Machine-learning estimates, not calculations

Re(0001) on B-ended AlB2(0001) (aluminium diboride structure) was studied in ML-estimated r²SCAN+rVV10 (remark: this method has passed no lab check, and failed one on pairs that react), where its work of separation (WoS) equals 4.3 J/m2.
Ni3Sn4(100)/BiNbO4(100) was studied in ML-estimated r²SCAN+rVV10 (remark: this method failed a lab check: work of separation), where its work of interfacial separation equals 1.4 J/m2.